Surrogate-model predictions

When an interstitial H atom in the first coordination shell of Li substituting for Al in α-Al2O3 is calculated with ML-HSE06, the equilibrium binding energy at the valence band's top is 0.37 eV.
We ran ML-estimated HSE06 on the nearest-neighbour configuration of F occupying one C site and Li at an interstitial site in 4H-SiC and found that its neutral-state association energy is 2.32 eV.
When the Si_Al-C_i complex in wurtzite AlN is calculated with surrogate HSE06 (remark: shallow levels aren't counted), the transition level above valence band (+5/+3) is 0.06 eV.
We ran estimated HSE06 on Ni on Hf's site next to Y on Hf's site in monoclinic HfO2 (remark: shallow levels aren't counted) and found that its energy of the -3/-4 transition below the conduction band bottom is 0.28 eV.
We ran ML-HSE06 on one C atom in an interstitial position and the Ag_Zr substitutional defect side by side in HfZrO4 [Pc] (an ordered alloy) (remark: shallow levels aren't counted) and found that its transition level above valence band (-1/-2) is 3.69 eV.
When O at an interstitial site next to vanadium at an interstitial site in silicon-I is calculated with estimated HSE06 hybrid DFT (remark: shallow levels aren't counted), the (1+/0) thermodynamic transition level above the valence band edge is 1.1 eV.
We ran ML-predicted HSE06 on migration of interstitial Ru in GaN [P63mc] (wurtzite, charge 0) and found that its long-range migration barrier is 1.36 eV.